Output of a DFT surrogate for possibly hypothetical materials (not simulated directly)

We ran ML-r2SCANh, of the electrons alone, at long wavelengths on SrTiSb2O6 in P-3m1 and found that its birefringence δ is 0.229.
When trigonal Sr₆N₃I₂Cl in P-3m1, #164 is calculated with ML-HSE06, the birefringence δ is 0.026.
When Ba3Ca2C2N6 in C2/c is calculated with ML-HSE06, the birefringence δ is 0.175.
When tetragonal Sn₂VO₄ in P-4, #81 is calculated with ML-HSE06, the birefringence δ is 0.120.
We ran ML-PBE0, of the electrons alone, at long wavelengths on C4H5FO2 in P21/c and found that its birefringence δ is 0.161.
When trigonal ordered Sr₀.₅Ca₀.₅O in P3₁21, #152 is calculated with ML-r2SCAN, the birefringence δ is 0.006.
When triclinic Al₂GePd₃O₁₁ in P-1, #2 is calculated with ML-HSE06, the birefringence δ is 0.447.
We ran ML-r2SCAN+U and HSE06 on monoclinic Li₅Ti₂V₅Si₂O₂₀ in C2, #5 and found that its birefringence δ is 0.222.
When rhombohedral NaTi₃NbGa₄O₁₅ in R-3m, #166 is calculated with ML-HSE06, the birefringence δ is 0.183.
When K2ZnF4 in Pbam is calculated with ML-HSE06, the birefringence δ is 0.013.
We ran ML-r2SCAN on bromapatite (Ca₅(PO₄)₃Br) and found that its birefringence δ is 0.011.
When rhombohedral Li₄Y₃SbS₈ in R-3m, #166 is calculated with ML-r2SCAN and r2SCAN+rVV10, the birefringence δ is 0.309.
We ran ML-HSE06 on tetragonal Li₅TaO₅ in P4bm, #100 and found that its birefringence δ is 0.037.
When rhombohedral Ba₃SeO₆ in R-3, #148 is calculated with ML-HSE06, the birefringence δ is 0.017.
We ran ML-HSE06 on monoclinic Cu₃CrO₄ in P2₁/c, #14 and found that its birefringence δ is 0.205.
We ran ML-r2SCANh, of the electrons alone, at long wavelengths on tetragonal Cu₂BeSiO₄ in I-4m2, #119 and found that its birefringence δ is 0.059.
When triclinic Na₂OF₃ in P-1, #2 is calculated with ML-r2SCAN+rVV10 and HSE06, the birefringence δ is 0.205.
When cubic KPrMn₂O₆ in Fm-3m, #225 is calculated with ML-HSE06, on the structure from r2SCAN+U, of the electrons alone, at long wavelengths, the birefringence δ is 0.009.
When tetragonal SrBa₃Mn₂O₈ in P4mm, #99 is calculated with ML-HSE06, the birefringence δ is 0.118.
When trigonal Cs₂La₂Sm₂TmInTe₈ in P3m1, #156 is calculated with ML-HSE06, the birefringence δ is 0.312.
When monoclinic Na₄Ba₃Ge₂N₆ in C2/m, #12 is calculated with ML-r2SCAN, the birefringence δ is 0.121.
We ran ML-r2SCAN and r2SCAN+rVV10 on orthorhombic InLaS₃ in Cmc2₁, #36 and found that its birefringence δ is 0.181.
We ran ML-HSEsol, of the electrons alone, at long wavelengths on orthorhombic RbAuBr₂ in Ibam, #72 and found that its birefringence δ is 0.180.
We ran ML-HSE06 on monoclinic Rh₂NiVS₆ in P2₁/c, #14 and found that its birefringence δ is 0.457.
We ran ML-r2SCAN on monoclinic SrYAgS₃ in C2/m, #12 and found that its birefringence δ is 0.064.
When Sr2CaMoO6 in I4/m is calculated with ML-HSE06, the birefringence δ is 0.014.
When orthorhombic InAl₂N₃ in Cmc2₁, #36 is calculated with ML-r2SCANh, of the electrons alone, at long wavelengths, the birefringence δ is 0.049.
When triclinic CsLiS₂O₇ in P-1, #2 is calculated with ML-HSE06, the birefringence δ is 0.019.
When monoclinic barium selenite in P2₁/m, #11 is calculated with ML-r2SCAN, the birefringence δ is 0.118.
We ran ML-HSE06 on monoclinic Cd₃CuRhO₆ in C2/c, #15 and found that its birefringence δ is 0.407.
We ran ML-HSE06 on CdTcF6 in Fm-3m and found that its birefringence δ is 0.006.
We ran ML-HSE06 on tetragonal KAgGaF₆ in P4mm, #99 and found that its birefringence δ is 0.096.